Estimated by a model fitted to DFT

compound  method  interfacial work of separation [J m-2]
Pm-3m CoAl(110) on Pnma Ni2Si(100)  ML-r²SCAN+rVV10  3.8
cubic SrMg(110)/tetragonal Ta2Se(001) interface  ML-r²SCAN+rVV10  0.9